Estimates for ideal, clean interfaces

## LaInO$_3$(100) with a Ti(0001) overlayer
ML-r2SCAN+rVV10 results
remark: this method failed a lab check: a work of adhesion's change between two substrates
work of separation W$_{sep}$: 3.96 J/m2

## Si$_2$N$_2$O(110) on top of MgPdF$_6$(01$\bar{1}$2)
ML-r2SCAN+rVV10 results
work of separation W$_{sep}$: 1.54 J/m2

## P6/mmm LaZn5(10-10) on F-43m BeTe(100)
ML-r2SCAN+rVV10 results
remark: this method failed a lab check: work of separation
work of separation W$_{sep}$: 1.75 J/m2

## RbTmO$_2$(10$\bar{1}$4) on top of InAs(110)
ML-r2SCAN+rVV10 results
work of separation W$_{sep}$: 0.51 J/m2

## P6/mmm ZrB2(0001) on Fm-3m LaSe(100)
ML-r2SCAN+rVV10 results
work of separation W$_{sep}$: 2.67 J/m2

## TaIr$_3$(100) on top of TaC(100)
ML-r2SCAN+rVV10 results
work of separation W$_{sep}$: 3.85 J/m2

## HfB$_{12}$(111) on top of PdHg(110)
ML-r2SCAN+rVV10 results
work of separation W$_{sep}$: 2.69 J/m2

## Na(111) on top of ZrTe(10$\bar{1}$1)
ML-r2SCAN+rVV10 results
work of separation W$_{sep}$: 0.83 J/m2

## LaPt$_2$(110) on top of Cd(0001)
ML-r2SCAN+rVV10 results
work of separation W$_{sep}$: 2.07 J/m2

## NbAs$_2$(20$\bar{1}$) on top of Ag$_2$ZnSnS$_4$(110)
ML-r2SCAN+rVV10 results
remark: this method failed a lab check: work of separation
work of separation W$_{sep}$: 0.73 J/m2

## LaSF(001) on top of YSF(0001)
ML-r2SCAN+rVV10 results
work of separation W$_{sep}$: 0.83 J/m2

## Pt$_2$Si$_3$(0001) on top of PtSn(10$\bar{1}$0)
ML-r2SCAN+rVV10 results
work of separation W$_{sep}$: 1.92 J/m2

## P4/mmm PdHg(110) on R-3m B(10-11)
ML-r2SCAN+rVV10 results
remark: this method failed a lab check: work of separation
work of separation W$_{sep}$: 2.44 J/m2

## SnO$_2$(100) on top of Ca$_3$BiN(100)
ML-r2SCAN+rVV10 results
work of separation W$_{sep}$: 1.71 J/m2

## YPt$_2$(100) on top of CoGe(110)
ML-r2SCAN+rVV10 results
work of separation W$_{sep}$: 2.86 J/m2

## BiGaO$_3$(001) on top of BeAl$_2$O$_4$(101)
ML-r2SCAN+rVV10 results
work of separation W$_{sep}$: 2 J/m2

## P-3m1 PtTe2(0001) on I41/a BaWO4(101)
ML-r2SCAN+rVV10 results
remark: this method failed a lab check: work of separation
work of separation W$_{sep}$: 0.28 J/m2

## NbN(110) with a Ba(110) overlayer
ML-r2SCAN+rVV10 results
remark: this method has passed no lab check, and failed one on pairs that react
work of separation W$_{sep}$: 2.37 J/m2

## Pd$_3$Te$_2$(021) on top of hexagonal La(0001)
ML-r2SCAN+rVV10 results
work of separation W$_{sep}$: 3.01 J/m2

## TiRe(110) on top of BaGeO$_3$(001)
ML-r2SCAN+rVV10 results
remark: this method failed a lab check: work of separation
work of separation W$_{sep}$: 1.04 J/m2

## Zr$_5$Te$_4$(100) on top of KLaO$_2$(10$\bar{1}$4)
ML-r2SCAN+rVV10 results
remark: this method failed a lab check: work of separation
work of separation W$_{sep}$: 0.28 J/m2

## Fd-3m HfMo2(110) on P4/mmm TaRu(101)
ML-r2SCAN+rVV10 results
work of separation W$_{sep}$: 5.01 J/m2

## NdHg(111) on top of Nb$_3$B$_4$(001)
ML-r2SCAN+rVV10 results
work of separation W$_{sep}$: 2.81 J/m2

## Mg(0001) on top of YSF(0001)
ML-r2SCAN+rVV10 results
remark: this method failed a lab check: work of separation
work of separation W$_{sep}$: 0.54 J/m2